Rough figures, taken from calculations and perturbed at random

Crystal & Space group & System & Functional & Remark & Result \\
\hline
h-boron nitride & P6₃/mmc, No. 194 & Al replacing B adjacent to C replacing N (Al_B–C_N) & approximate DFT-HSE06 & some electrons of Al_B(-2) may be the host's own & binding energy Eb for Fermi energy at the conduction band edge (positive = bound) -1.06 eV \\
alpha-quartz silicon(IV) oxide & P3₂21, No. 154 & C replacing O adjacent to S replacing O (C_O–S_O) & approximate DFT-HSE06 & - & binding energy Eb for C_O⁺¹ + S_O⁰ -> (C_O-S_O)⁺¹ (positive = bound) 2.87 eV \\
hafnium(IV) silicate & I4₁/amd, No. 141 & Si-on-Hf antisite defect adjacent to Y replacing Hf (Si_Hf–Y_Hf) & approximate DFT-HSE06 & the host may rearrange around Si_Hf–Y_Hf(+1); the host may rearrange around Si_Hf(+2) & binding energy Eb for Fermi energy at the valence band edge (positive = bound) 0.47 eV \\
rock salt magnesium monoxide & - & Al replacing Mg adjacent to Na replacing Mg (Al_Mg–Na_Mg) & approximate DFT-HSE06 & - & binding energy Eb for Al_Mg⁺¹ + Na_Mg⁻¹ -> (Al_Mg-Na_Mg)⁰ (positive = bound) 0.38 eV \\
monoclinic hafnium(IV) oxide & P2₁/c, No. 14 & Zr replacing Hf adjacent to interstitial F (Zr_Hf–Fᵢ) & approximate DFT-HSE06 & the host may rearrange around Zr_Hf–F_i(0); Zr_Hf–F_i can rearrange into a lower defect; the host may rearrange around F_i(0); F_i can rearrange into a lower defect & binding energy Eb for neutral pair from neutral constituents (positive = bound) -0.14 eV \\
θ-Al2O3 & C2/m & Si on Al's site next to Si on Al's site & approximate DFT-HSE06 & - & binding energy Eb for Si_Al⁻¹ + Si_Al⁻¹ -> (Si_Al-Si_Al)⁻² (positive = bound) 1.02 eV \\
indium gallium zinc oxide & P2/m, No. 10 & W replacing In adjacent to an O self-interstitial (W_In–Oᵢ), an ordered alloy & approximate DFT-HSE06 & - & binding energy Eb for W_In⁺¹ + Oᵢ⁰ -> (W_In-Oᵢ)⁺¹ (positive = bound) 2.37 eV \\